Estimated by a model fitted to DFT

[surrogate r2SCAN+rVV10] Imma BaAg2(011) on Cmcm Pd3S(110): work of separation = 2.3 J/m²
[surrogate r2SCAN+rVV10] CuAu(101) on NiSi(011) (MnP structure) (remark: this method has passed no lab check, and failed one on pairs that react): work of separation = 2.6 J/m²
[surrogate r2SCAN+rVV10] Fm-3m Rb2O(110)/P4/nmm ThOS(001): work of separation = 0.5 J/m²
[surrogate r2SCAN+rVV10] I4/mmm Dy2O2Te(102)/I-42d CuBSe2(110): work of separation = 0.6 J/m²
[surrogate r2SCAN+rVV10] P6_3/mmc AuSn(10-10)/P4/mmm MnPd(001): work of separation = 2.5 J/m²
[surrogate r2SCAN+rVV10] P63/mmc Zr(0001) on I4/mcm Mo5Si3(110): work of separation = 4 J/m²
[surrogate r2SCAN+rVV10] P3_221 CaIr2P2(0001)/Fm-3m Na2O(111): work of separation = 0.7 J/m²
[surrogate r2SCAN+rVV10] Pm-3m HfRu(110)/P6/mmm BaAg5(0001): work of separation = 2.6 J/m²
[surrogate r2SCAN+rVV10] Fdd2 Sr3As4(110)/Fm-3m RbF(100): work of separation = 0.4 J/m²
[surrogate r2SCAN+rVV10] Fm-3m Ir(110)/Fmmm Rb2P3(001) (remark: this method failed a lab check: work of separation): work of separation = 0.8 J/m²
[surrogate r2SCAN+rVV10] Fm-3m Pt(111)/P6_3/mmc Ta3AlC2(0001): work of separation = 5.8 J/m²
[surrogate r2SCAN+rVV10] Pm-3m TaIr3(100)/Cmcm DyCl3(001) (remark: this method failed a lab check: work of separation): work of separation = 1 J/m²
[surrogate r2SCAN+rVV10] P63/mmc AlTi4N3(0001) on Pm-3m NdZn(111): work of separation = 3.2 J/m²
[surrogate r2SCAN+rVV10] Pbcn FeAl3Si2(100)/Fm-3m SrS(100) (remark: this method failed a lab check: work of separation): work of separation = 0.6 J/m²
[surrogate r2SCAN+rVV10] Fm-3m PbS(100)/F-43m VFeSb(100): work of separation = 1.9 J/m²
[surrogate r2SCAN+rVV10] P4/mmm BaNb4O6(001)/I-42d MgSiAs2(101) (remark: this method failed a lab check: work of separation): work of separation = 1 J/m²